Estimates, from a fitted model

Columns: ML-estimated θ_D [K]; ML-estimated room-temperature thermal conductivity [W/mK]; ML-estimated melting point [K]; ML-estimated enthalpy of formation from the elements [eV/at.]
TaAsS is 330, 6.2, 1700, -0.81
Pb1.71Bi0.29Au is 130, 14.8, 660, -0.06
TiPd5 is 320, 32.4, 1600, -0.42
Co3PPd is 350, 7.4, 1300, -0.32
Lu3Mn2As5O19 is 390, 3.41, 1500, -2.30
In0.99Ga0.01 is 110, 73, 390, -0.04
LaCr4Fe8 is 370, 4.72, 1500, 0.00
Dy2PbSm2 is 170, 7.0, 1600, -0.45
YTe6Ba6 (space group P6/mmm, no. 191) is 170, 1.49, 1900, -1.91
HoBiH is 200, 2.47, 1300, -0.69
Na2Sb2Mo2O is 210, 2.38, 1200, -0.71
TaFe2Sn is 350, 13.5, 1800, -0.13
CsTi2Se is 200, 2.19, 1500, -0.82
CaBi1.4Sb0.6 is 160, 12.3, 990, -0.64
MoTe1.81O0.19 is 200, 8.2, 1400, -0.43
Na2Pr4Br9O2 is 180, 0.87, 1100, -2.54